a-Si–Te–Se (19 at.% Si, 17 at.% Te and 64 at.% Se) | ML-r2SCAN with HSE06's shift (remark: a learned potential made the glass; this method failed a lab check) | estimated Eg (Tauc): 1.31 eV
a-Sn₀.₄₄Ca₀.₃₂In₀.₂₄Ox | ML-r2SCAN with HSE06's shift (remark: a learned potential made the glass; this method failed a lab check) | estimated Eg (Tauc): 2.79 eV
a-Hf₀.₃₁Si₀.₂₇Pb₀.₂₂Y₀.₂Ox | ML-r2SCAN with HSE06's shift (remark: a learned potential made the glass; this method failed a lab check) | estimated Eg (Tauc): 4.19 eV
amorphous Al40Mg28C18Ta14 oxynitride with 6% N | ML-r2SCAN with HSE06's shift (remark: a learned potential made the glass; this method failed a lab check) | estimated Eg (Tauc): 5.01 eV
a-Al₀.₄₁In₀.₂₅B₀.₂₃Ca₀.₁₁Ox | ML-r2SCAN with HSE06's shift (remark: a learned potential made the glass; this method failed a lab check) | estimated Eg (Tauc): 4.04 eV
amorphous strontium calcium oxide (Ca/(Sr+Ca) = 0.42) | ML-r2SCAN with HSE06's shift (remark: a learned potential made the glass; this method failed a lab check) | estimated Eg (Tauc): 3.82 eV
a-Ge–Sb–Te (6 at.% Ge, 24 at.% Sb and 70 at.% Te) | ML-r2SCAN with HSE06's shift (remark: a learned potential made the glass; this method failed a lab check) | estimated Eg (Tauc): 0.55 eV
a-Ge–Te–S (20 at.% Ge, 39 at.% Te and 41 at.% S) | ML-r2SCAN with HSE06's shift (remark: a learned potential made the glass; this method failed a lab check) | estimated Eg (Tauc): 0.96 eV
a-SrSiOx (Sr:Si = 95:5) | ML-r2SCAN with HSE06's shift (remark: a learned potential made the glass; this method failed a lab check) | estimated Eg (Tauc): 3.72 eV
amorphous As49Sb4Se12Te35 | ML-r2SCAN with HSE06's shift (remark: a learned potential made the glass; this method failed a lab check) | estimated Eg (Tauc): 0.78 eV
a-In–As–S (39 at.% In, 12 at.% As and 49 at.% S) | ML-r2SCAN with HSE06's shift (remark: a learned potential made the glass; this method failed a lab check) | estimated Eg (Tauc): 1.22 eV
amorphous Si86W14 oxynitride with 37% N | ML-r2SCAN with HSE06's shift (remark: a learned potential made the glass; this method failed a lab check) | estimated Eg (Tauc): 3.83 eV